ML-r2SCAN+rVV10 gives hexagonal Ba14LaSi21Bi31 (space group P63/mmc, #194) a rigidity modulus of 20 GPa.
ML-r²SCAN predicts that Fe13P25N32H30 glass (at.%, 2.696 g/cc) (remark: a learned potential made the glass) has a static relative permittivity of 10.
ML-r2SCAN with HSE06 band edges predicts that a Na(Sr) center in orthorhombic SrMg3Ge2 (strontium magnesium germanide) (space group Pmc21, #26) (in the growth that favours it most) (remark: further charges may be stable) has a formation energy with the Fermi level at midgap of 0.0 eV.
ML-r2SCAN+rVV10 predicts that (Ta2O5)0.422(HfO2)0.519(Al2O3)0.059 glass (remark: a learned potential made the glass) has a formation energy relative to the pure elements of -3.3 eV/atom.
ML-HSE predicts that an As(Ge) center in tetragonal GeTe2 (germanium ditelluride) (space group I-42d, #122) (remark: further charges may be stable) has a charge-state transition level (0/−) referenced to the VBM of 0.5 eV.
ML-r2SCAN with hybrid band edges predicts that the 4H-SiC/amorphous Y0.7Nd0.3O1.09N0.27 interface (remark: a learned potential made the glass; this method failed a lab check; 4f levels left out) has a CBO (Y0.7Nd0.3O1.09N0.27 relative to 4H-SiC) of -0.2 eV.
ML-r²SCAN predicts that the (0001) surface of Al3Ir4 (space group R-3m) has a surface energy σ of 1.9 J m⁻².
ML-HSE06 on a learned potential's paths predicts that scandium vacancy diffusion in triclinic ScSiGe2Sb5 (space group P-1, #2) (ion charge: 3, path: the easiest) has a migration barrier of 1.8 eV.
ML-r²SCAN predicts that amorphous Ta-Mg-O-N (cation ratio Ta:Mg = 93:7, N/(N+O) = 0.19) (remark: a learned potential made the glass) has a static relative permittivity of 22.
ML-r²SCAN predicts that TiRh6Sn (space group P4/mmm) has an estimated bandgap of 0.0 eV.
ML-r2SCAN+rVV10 predicts that Sr3(BO3)P (space group P63/mmc) has a directionally averaged lattice thermal conductivity κ_l at room temperature for a monoisotopic composition (Peierls–Boltzmann equation, r2SCAN) of 3 W/mK.
ML-RPBE gives the (11-21) surface of Si3O (space group P6322) a CO adsorption energy using the revised PBE functional of Hammer, Hansen and Nørskov of -0.7 eV.
ML-RPBE predicts that the (104) surface of Mg5Pd (space group P4/mmm) has a H adsorption energy (RPBE) of -0.1 eV.
ML-HSE gives BaY2O6 (space group P63/mcm) an estimated bandgap of 4.4 eV.
ML-HSE predicts that orthorhombic Cs2Ag2HfTe4 (cesium silver hafnium telluride) (space group C222, #21) has an estimated bandgap of 2.2 eV.
ML-r2SCAN with HSE06's shift predicts that amorphous Al40Hf31P29 oxide (remark: a learned potential made the glass; this method failed a lab check) has an estimated Tauc band gap of 6.2 eV.